Estimated by a model fitted to DFT

orthorhombic Nb$_{2}$B$_{3}$(010)/trigonal lithium hexafluorozirconate (10$\bar{1}$1) interface
functional: ML-predicted r²SCAN+rVV10
remark: this method failed a lab check: work of separation
work of separation: 0.5 J/m²

Fm-3m Ni(100) on P-6m2 ZrTe(11-20)
functional: ML-predicted r²SCAN+rVV10
work of separation: 2.9 J/m²

L10 platinum manganese (001)/fcc gold(111) interface
functional: ML-predicted r²SCAN+rVV10
work of separation: 3.4 J/m²

Fm-3m ScSe(100) on Pm-3m Cu3Au(110)
functional: ML-predicted r²SCAN+rVV10
work of separation: 1.6 J/m²

hexagonal NbAu$_{2}$(10$\bar{1}$0)/L12 VIr$_{3}$(111) interface
functional: ML-predicted r²SCAN+rVV10
work of separation: 5.2 J/m²

P63/mmc Ti2GaC(0001) on Pnma CaZrO3(100)
functional: ML-predicted r²SCAN+rVV10
remark: this method failed a lab check: work of separation
work of separation: 2.6 J/m²

K(110) on YB-ended YB2(11−21) (aluminium diboride structure)
functional: ML-predicted r²SCAN+rVV10
remark: this method has passed no lab check, and failed one on pairs that react
work of separation: 0.9 J/m²

tetragonal TiAlN$_{2}$(001) [rock salt (100)]/trigonal Co$_{2}$AlSi$_{2}$(01$\bar{1}$1) interface
functional: ML-predicted r²SCAN+rVV10
work of separation: 2.3 J/m²